Please note that all values here are machine-learned estimates of the indicated method's results, not actual calculations or measurements. Some random noise has been added.

The estimated HSE06 functional places the neutral binding energy (referenced to the two isolated neutral defects, positive if pairing is favoured) for bulk 2H-WS2 with Hf substituting for W sitting right next to Cl at a site normally held by S at 1.80 eV.
For a single Al interstitial directly beside an interstitial Pd atom in zinc-blende GaAs, the estimated HSE06 defect-pair binding energy (all species neutral, positive for attraction) is about 0.71 eV.
Going by estimated HSE06, the binding energy (cost of moving the two defects far apart, all species neutral) for Te occupying one P site and a single Ca atom replacing Ga side by side in GaP (F-43m) should be 2.1 eV.
Estimated HSE06 binding energy (neutral pair relative to its separate neutral parts, positive if bound) for a complex of B substituting for Si and Pd at a site normally held by Si at nearest-neighbour separation in Si3N4: 1.7 eV.
Here the pair binding energy (neutral charge states, negative if unbound) for an interstitial Hf atom with substitutional Br on the P site as its nearest neighbour in zinc-blende GaP is given by estimated HSE06 as about 0.0 eV.
The estimated HSE06 result for the defect-pair binding energy (all species neutral, positive for attraction) of SnO (P4/nmm) containing substitutional Cu on the Sn site and an interstitial Zr atom as nearest neighbours is 2.7 eV.
Applied to one Sc atom in place of a host Sn atom and Zr at a site normally held by Sn on neighbouring sites in litharge-type SnO (remark: all defects neutral), estimated HSE06 gives the pairwise binding energy as about -0.2 eV.
In estimated HSE06, the pair binding energy associated with one Te atom in place of a host P atom next to an extra O atom between lattice sites in zinc-blende GaP (remark: all defects neutral) is 1.38 eV.
The estimated HSE06 data give the neutral binding energy (referenced to the two isolated neutral defects, positive if pairing is favoured) for the 1NN complex of the S-on-N substitution with the vanadium interstitial in bulk hexagonal BN as 1.36 eV.
The table lists the estimated HSE06 binding energy (separated minus paired, all defects neutral) for the Al interstitial and one vanadium atom in an interstitial position in adjacent positions in the orthorhombic Si2N2O lattice as about 2.2 eV.
The entry for fluorite CeO2 with a single Se atom replacing O sitting right next to Cr occupying one Ce site records the estimated HSE06 neutral-state binding energy as 2.8 eV.
Note on the nearest-neighbour pair of the Si-on-N substitution and one Ta atom in place of a host Al atom in AlN: pair binding energy (energy of the isolated neutral defects minus that of the neutral pair) with estimated HSE06 is 4.0 eV.
Applied to Li on the Cu sublattice adjacent to Li at an interstitial site in Cu2O (Pn-3m), estimated HSE06 gives the complex binding energy (sum of the two neutral formation energies minus that of the neutral pair) as about 1.1 eV.
In the estimated HSE06 description of the nearest-neighbour pair of the Re-on-Hf substitution and C at a site normally held by O in polar orthorhombic HfO2, the neutral binding energy (referenced to the two isolated neutral defects, positive if pairing is favoured) is 2.8 eV.
The entry for a single S interstitial and one As atom in place of a host O atom in adjacent positions in the LaAlO3 lattice (remark: all defects neutral) records the estimated HSE06 pairwise binding energy as about 1.73 eV.
Estimated HSE06 | interstitial O paired with the Ag_Hf substitutional defect at nearest-neighbour distance in HfSiO4 (I41/amd) (remark: all defects neutral) | defect-defect binding energy | about 0.88 eV
The binding energy (drop in energy from two distant neutral defects to one neutral pair) for the nearest-neighbour pair of Co at an interstitial site and a single F interstitial in rock-salt MgO, according to estimated HSE06, is 5.3 eV.
If you need the neutral binding energy (referenced to the two isolated neutral defects, positive if pairing is favoured) for a pair of adjacent defects in rutile TiO2 comprising the H-on-O substitution and Zn at a site normally held by Ti, estimated HSE06 gives about 1.13 eV.
